Crystal, Space group, Functional, Result
W4ZnC2Sb, P-6m2, ML-r²SCAN, Im ε_inter at ħω = 5 eV 13.0
CsNa3Sc4C8O24, P-421m, ML-r2SCAN shifted to the HSE06 gap, Abbe no. 54.2
Mg2VSn8, P4/mmm, ML-r²SCAN, mean imaginary dielectric constant ε₂ due to interband transitions at wavelengths of 800 to 2500 nm 76.0
Pt(TeO3)2, P21/c, ML-HSE06, below-gap reflectance 0.127
(211) CaSc2O4 surface, Pnma, ML-r²SCAN, direction-averaged surface stress (tensile positive) 0.37 N/m
La2HfTiO7, Ima2, ML-r²SCAN, stabilisation energy of the electron polaron 357 meV
full-Heusler Rh2FeSn, Fm-3m, ML-r²SCAN, vib. free energy (100 K) 24.8 meV per atom
BaCdSiS4, Ama2, ML-r²SCAN, maximum thickness-shear-mode (TSM) coupling coefficient k² 2.1 %